compound; symmetry; functional; hole mass [m_e]
cesium thallium tungsten sulfide CsTl2WS8; P2/m; ML-r²SCAN+U+rVV10; 1.4
BiSbO2S; P21/m; ML-r2SCAN; 0.9
CrV2(PO4)3; C2/c; ML-r²SCAN+U; 11
Nb2PSe10; P21212; ML-r²SCAN+rVV10; 3
gadolinium yttrium hydride Gd2Y3H15; I4/mmm; ML-r2SCAN; 0.4
bismuth gallium aluminum sulfide BiGaAl2S6; C2/c; ML-r²SCAN+rVV10; 2.0
Sr3BiB3O9; R-3; ML-r2SCAN; 5
C16H36I8N4O4Pb3; P-1; ML-r²SCAN+rVV10; 1.6